Surrogate-model predictions

Pnma Ca2Si(001) on R-3c AlF3(01-12) by ML-predicted r2SCAN+rVV10 → work of separation 0.8 J/m²
CaF2-type NiSi₂(110) grown on cubic K₂O(111) by ML-predicted r2SCAN+rVV10 (remark: this method failed a lab check: work of separation) → work of separation 0.6 J/m²
P63/mmc Re(10-10) on P63mc BeO(0001)A by ML-predicted r2SCAN+rVV10 (remark: this method failed a lab check: work of separation) → work of separation 2.6 J/m²
orthorhombic Cu₃Sn(021) grown on rhombohedral Ca₂AsI(0001) by ML-predicted r2SCAN+rVV10 (remark: this method failed a lab check: work of separation) → work of separation 0.3 J/m²
P21/m TaSe3(001) on Pm-3m NbO(110) by ML-predicted r2SCAN+rVV10 → work of separation 1.4 J/m²
cubic PdCu₃(111) grown on hexagonal TaB₂(0001) by ML-predicted r2SCAN+rVV10 → work of separation 4.3 J/m²
cubic Sr₃SnO(100) grown on monoclinic LuNbO₄(010) by ML-predicted r2SCAN+rVV10 (remark: this method failed a lab check: work of separation) → work of separation 1.5 J/m²
cubic Sc₃InN(110) grown on cubic MgSe₂(100) by ML-predicted r2SCAN+rVV10 (remark: this method failed a lab check: work of separation) → work of separation 3.1 J/m²